Read every value below as a machine-learned estimate of what the stated method would give, not as a calculation or measurement. Some random noise has been added.

Surrogate HSE06 predicts the pair binding energy (positive = bound) for neutral pair from neutral constituents for a defect pair of the Cr interstitial and the Sc interstitial in diamond cubic Si to be about 0.8 eV.
At the surrogate HSE06 level, the binding energy (positive if they attract) (between neutral defects) for the (Cl_{Si} + Mn_{Si}) complex in Si is about 1.89 eV.
Going by surrogate HSE06, the incremental interstitial binding energy for a monovacancy with two Se substituted in its first shell in germanium with an interstitial hafnium atom attached (remark: all defects neutral) should be 2.9 eV.
When interstitial ruthenium attached to the vacancy-centred As3V cluster in Si-I is treated with surrogate HSE06, the interstitial trapping energy (energy before capture minus energy after, neutral charge states throughout) is 2.6 eV.
The surrogate HSE06 capture energy (drop in energy on adding one neutral interstitial to the neutral cluster) for one ruthenium atom in an interstitial position attached to a monovacancy with three Se substituted in its first shell in diamond-cubic germanium is 1.27 eV.
The entry for the Au_i defect trapped by a vacancy whose nearest neighbours include three Mg in diamond-cubic germanium (No. 227) records the surrogate HSE06 incremental binding energy (separate cluster and interstitial minus the combined complex, all neutral) as about 3.1 eV.
Entry for a vacancy whose nearest neighbours include one C and one Zn in diamond cubic Si (Fd-3m): surrogate HSE06 total binding energy (neutral cluster relative to all its separate neutral parts, positive if bound) = about 2.0 eV.
For the binding energy of the added interstitial of germanium (Ge) containing interstitial boron attached to a vacancy decorated with one Sn on adjacent substitutional sites (remark: all defects neutral), surrogate HSE06 yields 5.3 eV.
Entry for a boron-on-germanium substitution neighboring a niobium-on-germanium substitution in zinc-blende Si₀.₅Ge₀.₅ (No. 216, ordered alloy structure): surrogate HSE06 pair binding energy (neutral pair from neutral constituents, positive means attraction) = 1.5 eV.
If surrogate HSE06 is used for Ag on Si's site next to Y on Ge's site in zinc-blende SiGe (F-43m, an ordered alloy), the resulting pair binding energy (positive = bound) for neutral pair from neutral constituents is about 2.0 eV.
The trap binding energy (last interstitial only, all species neutral, positive if trapped) for one palladium atom in an interstitial position attached to a dopant-vacancy complex of composition InV in diamond-cubic Ge (Fd-3m), according to surrogate HSE06, is about 2.7 eV.
The entry for diamond cubic silicon (Fd-3m) containing palladium at an interstitial site attached to the vacancy-dopant cluster AlV records the surrogate HSE06 capture energy (drop in energy on adding one neutral interstitial to the neutral cluster) as 3.7 eV.
